Estimates, from a fitted model

For each compound: ML-estimated heat of formation [eV per atom]; ML-estimated volume per atom [Å³]; ML-estimated thermal conductivity κ [W/(m K)]; ML-estimated incompressibility [GPa]; ML-estimated characteristic Debye temperature [K]
Zn2Se3 = -0.62 23.0 2.12 46.5 240
Rh0.97Pd0.03As2.92 [Im-3] = -0.40 18.70 10.5 138 360
Na0.2Ba0.8O = -2.65 19.53 1.29 72 290
Cs2Se = -1.32 44.1 0.78 13.8 110
Al7Pd3 = -0.62 15.87 47.8 128 440
CeBIr = -0.76 16.72 3.69 141 240
Na3Eu3Bi2F18 = -3.38 13.85 1.62 58 290
Nd2ZnO4 = -3.17 14.39 2.83 131 390
EuIr2 = -0.58 18.29 11.0 174 220
V5Mg = 0.09 15.06 11.9 125 380
Sr2TeO = -2.50 26.7 2.88 51 210
Ba3O4 = -2.59 19.54 1.31 69 260
ZnHBr = -0.58 20.8 1.77 15.4 180
Sr6Nb2S11 = -1.90 25.4 1.10 44.9 260
Cs2NaYH6 = -0.43 19.18 1.53 18.8 250
HfPN3 = -1.20 10.68 9.0 210 550
CaReAg10Bi2F22 = -1.84 14.91 0.396 54 190
AlH2 = 0.00 11.37 13.2 22.4 440
N13Si4 = -0.18 12.36 30.6 66 670
Al3H2S [P-1] = -0.34 16.22 6.6 33.1 410
HfMn3 = -0.19 14.27 8.7 130 350
Nd1.68Ni0.32O [Pn-3m] = -2.08 20.6 3.34 86 250
Cs2Ga3H11 = -0.17 18.10 1.99 8.4 170
magnesium hexafluorostannate = -3.20 13.50 6.3 17.0 360
CeSiS4 = -1.56 23.1 1.62 52 290
SrNd2O4 [Pnma] = -3.53 15.93 1.97 106 380
SrTaN2 = -1.50 13.26 13.2 188 470
Y2SeO2 = -3.57 17.14 8.2 114 410
BaAs2O6 [Pa-3] = -2.03 14.06 4.16 82 390
O19SmTa7 = -3.18 12.35 2.37 194 320
GeB6S10 = -0.50 18.32 4.16 33.4 370
SV2O8 = -1.97 12.37 3.64 46.1 430